README: all listed values are machine-learned estimates of what the stated method would give and should not be cited as calculations or measurements. Some random noise has been added.

With exchange and correlation described by ML-r2SCAN, the bulk-to-interface transfer energy (dopant energy at the best interface site minus that in the semiconductor) for a single F interstitial at the Si (111) face beneath a layer of Zr5Ge3 (Mn5Si3 type) (remark: an idealized interface) is about -2.4 eV.
ML-r2SCAN puts the interfacial dopant segregation energy for the NiGe/Si (111) heterointerface hosting the Cl_i defect (remark: an idealized interface) at -2.1 eV.
ML-r2SCAN segregation energy (best interface site versus semiconductor bulk, negative values favour pile-up) for C on a host lattice site in the interfacial region of ZrMo2/Si (111) (remark: an idealized interface): about -0.4 eV.
Checked the ML-r2SCAN interface segregation energy (lowest-energy interface site minus semiconductor bulk site) for a single Mn interstitial at the junction of Ta0.7Ga0.3O2.2 and Si (001) (remark: an idealized interface; a learned potential made the glass) and got -0.73 eV.
Q: What is the ML-r2SCAN dopant segregation energy (best interface site relative to the semiconductor interior, negative if the interface is preferred) for substitutional N on the Ge site at the junction of ZrVSi (relaxed from COD 9008332) and Ge (110) (remark: an idealized interface)? A: -4.3 eV.
Using ML-r2SCAN, we find that the best-site segregation energy for Zn at an interstitial site located at the Si (110)/Mo3Ga boundary (remark: an idealized interface) is about -1.5 eV.
The interface segregation energy obtained with ML-r2SCAN for FeCo2Si on Si (110) with a single Zn atom replacing Si at the interface (remark: an idealized interface) is -1.8 eV.
Entry for one Ga atom in place of a host Ge atom at the interface between ZrMo2 and Ge (111) (remark: an idealized interface): ML-r2SCAN best-site segregation energy (interface minus semiconductor interior) = -0.8 eV.
For the S_i defect where Rh meets Si (001) (remark: an idealized interface), we find the ML-r2SCAN energy of segregation (dopant at the optimal interface site minus dopant in the semiconductor) to be about -1.75 eV.
In the ML-r2SCAN description of Mg at a site normally held by Si where Ga meets Si (001) (remark: an idealized interface), the energy of segregation (dopant at the optimal interface site minus dopant in the semiconductor) is -2.17 eV.
System: Ge on the Si sublattice located at the Si (110)/Er boundary (remark: an idealized interface); functional: ML-r2SCAN; minimum segregation energy (interface minus semiconductor interior, at the most favourable site): about -0.2 eV.
In the case of the ErSi/Si (110) interface with the As_Si substitutional defect (remark: an idealized interface), the segregation energy (final minus initial energy as the dopant leaves the semiconductor interior for the best interface site) from ML-r2SCAN is about -1.4 eV.
